# Neural-network predictions for real and hypothetical materials

At the ML-r2SCAN shifted to the HSE06 gap level, ReCa3O6 [P2_1/c, No. 14] shows a real refractive index (589 nm) of 1.70.

According to ML-r2SCAN+rVV10 shifted to the HSE06 gap, C30H26P12S2 [Pmmn, No. 59] has a real refractive index (589 nm) of 2.15.

According to ML-r2SCAN+U+rVV10 shifted to the HSE06 gap, Cs4K3Mn2Cl11 [P41] has a real refractive index (589 nm) of 1.66.

According to ML-r2SCAN+rVV10 shifted to the HSE06 gap, C9H11ClO4 [P-1, No. 2] has a real refractive index (589 nm) of 1.76.

At the ML-r2SCAN+rVV10 shifted to the HSE06 gap level, Li2TlBiI6 [R-3] shows a real refractive index (589 nm) of 2.54.

At the ML-r2SCAN shifted to the HSE06 gap+SOC level, K2NaAl3Sn15 [P1] shows a real refractive index (589 nm) of 4.71.

At the ML-r2SCAN+rVV10 shifted to the HSE06 gap level, C5H5O2N3 [P21/m] shows a real refractive index (589 nm) of 1.78.

At the ML-r2SCAN+rVV10 shifted to the HSE06 gap level, C30H24Cl2CuGe4O2 [P-1] shows a real refractive index (589 nm) of 1.91.

According to ML-r2SCAN shifted to the HSE06 gap, Ge4AlSb3O13 [R3m] has a real refractive index (589 nm) of 2.03.

At the ML-r2SCAN shifted to the HSE06 gap level, Ti2Na2Si4O13 [P6_3/m, No. 176] shows a real refractive index (589 nm) of 1.80.

According to ML-r2SCAN+rVV10 shifted to the HSE06 gap, TiMnRb2S4 [Fddd, No. 70] has a real refractive index (589 nm) of 2.22.

At the ML-r2SCAN shifted to the HSE06 gap level, Mg3BaGeN4 [P-1, No. 2] shows a real refractive index (589 nm) of 2.34.

At the ML-r2SCAN+rVV10 shifted to the HSE06 gap level, K4Au6Se5 [C2] shows a real refractive index (589 nm) of 2.73.

At the ML-r2SCAN+rVV10 shifted to the HSE06 gap level, HfPoSe4 [Cc, No. 9] shows a real refractive index (589 nm) of 4.58.

According to ML-r2SCAN shifted to the HSE06 gap, K(H2SeO4)(HSeO4) [P21/c] has a real refractive index (589 nm) of 1.62.

According to ML-r2SCAN+U+rVV10 shifted to the HSE06 gap, NiAsNO5 [Pmn21] has a real refractive index (589 nm) of 1.87.

At the ML-r2SCAN shifted to the HSE06 gap level, InAlMg3Ba2Se8 [P2_1/c, No. 14] shows a real refractive index (589 nm) of 2.47.

According to ML-r2SCAN shifted to the HSE06 gap, U3La6Ac2SrO24 [Cmce, No. 64] has a real refractive index (589 nm) of 2.13.

At the ML-r2SCAN+rVV10 shifted to the HSE06 gap level, CaLa2Cl8 [C2/m, No. 12] shows a real refractive index (589 nm) of 1.83.

At the ML-r2SCAN shifted to the HSE06 gap level, NbTa2O7F [Cmmm, No. 65] shows a real refractive index (589 nm) of 2.29.

According to ML-r2SCAN shifted to the HSE06 gap, Ti2BiNaO2F8 [P1, No. 1] has a real refractive index (589 nm) of 1.78.

At the ML-r2SCAN+U shifted to the HSE06 gap level, VTiBiO6 [P-1, No. 2] shows a real refractive index (589 nm) of 2.42.

According to ML-r2SCAN+rVV10 shifted to the HSE06 gap, O9H7AtCl3N3 [P2_1, No. 4] has a real refractive index (589 nm) of 1.81.

According to ML-r2SCAN+U shifted to the HSE06 gap, V2MnRaK2O8 [P-3m1, No. 164] has a real refractive index (589 nm) of 2.00.